1. bilayer ZrCl2: ML-r²SCAN+rVV10 (remark: this method failed a lab check) interlayer separation energy 0.25 J/m²
2. C2/m As2Te3(001) on Fm-3m NaCl(100): ML-r²SCAN+rVV10 with HSE06 band edges band offset VBM(As2Te3) − VBM(NaCl) 2.9 eV
3. Sn10Co3Pr6La6S9 (space group R3m): ML-DFT (r2SCAN) (remark: 4f levels left out) estimated band gap Eg 0.0 eV
4. Mg24Hg7NTe32(100) (space group P-42m): ML-r²SCAN+rVV10 specific surface energy 0.4 J/m²
5. W3OsSc9O26 (space group Aea2): ML-r²SCAN+U estimated band gap Eg 0.7 eV
6. S impurity in Cu at T = 700 K: ML-DFT (r2SCAN) grain boundary segregation free energy -1.0 eV
7. WMo3Lu2O15 (space group Pnnm): ML-r²SCAN+U estimated band gap Eg 3.9 eV
8. TlCl3(10-10) (space group P-3c1): ML-r²SCAN+rVV10 valence band maximum below the vacuum level 8.4 eV
9. ReSi3P3(10-1) (space group Pm): ML-DFT (r2SCAN) specific surface energy 1.3 J/m²
10. ZrSc3N4(221) (space group Pm-3m): ML-DFT (r2SCAN) E_vac − EF 2.5 eV
11. Rb3GeNp2O9 (space group Cm): ML-DFT (r2SCAN) electron band mass 4 m0
12. Ga3Ba2Si2 (space group C2/m): ML-DFT (r2SCAN) Drude plasma energy ħΩ_p 3.4 eV
13. LaLiNH (space group P4/nmm): ML-DFT (r2SCAN) hole mass 0.7 m0
14. amorphous Ge-S-Te-P (36 at.% S, 14 at.% Te and 8 at.% P, balance Ge): ML-r²SCAN+rVV10 (remark: a learned potential made the glass) Young's modulus 30 GPa
15. ZrP2O7 (space group P21/c): ML-DFT (r2SCAN) electron band mass 2.2 m0
16. amorphous (Al0.7Y0.3)2O3: ML-r²SCAN+rVV10 (remark: a learned potential made the glass) mass density (ρ) 3.8 g/cm³
17. LaS (space group Fm-3m), neutral S vacancy, S-rich chemical potentials: ML-DFT (r2SCAN) defect formation enthalpy ΔHf 5.2 eV
18. Ca(001) on Na2O(111) (antifluorite structure): ML-r²SCAN+rVV10 (remark: this method failed a lab check) work of separation (WoS) 0.4 J/m²
19. a-Zr0.7La0.3O1.85–GaN interface: ML-r²SCAN with hybrid band edges (remark: a learned potential made the glass; this method failed a lab check) conduction band discontinuity (Zr0.7La0.3O1.85 relative to GaN) 1.5 eV
20. amorphous B-Al-Si-O (cation ratio B:Al:Si = 46:33:21): ML-r²SCAN+rVV10 (remark: a learned potential made the glass) Young's modulus 58 GPa
21. a-In0.7Ti0.3O1.65–GaN interface: ML-r²SCAN with hybrid band edges (remark: a learned potential made the glass; this method failed a lab check) conduction band discontinuity (In0.7Ti0.3O1.65 relative to GaN) -0.7 eV
22. InGaP (In fraction 0.5)/HgZnSe (Hg fraction 0.3125) heterostructure, coherently strained to (001)-oriented GaAs: ML-HSE06+SOC (remark: this method failed a lab check) band offset VBM(In0.5Ga0.5P) − VBM(Hg0.3125Zn0.6875Se) 0.0 eV
23. Pm-3m TbZn(110) on P63/mmc MoS2(0001): ML-r²SCAN+rVV10 (remark: this method failed a lab check) work of interfacial separation 1.2 J/m²
24. BaTe (space group Pnma), Te_Ba–Ba_Te double antisite, charge: 0: ML-DFT (r2SCAN) close anti-site pair energy 6.2 eV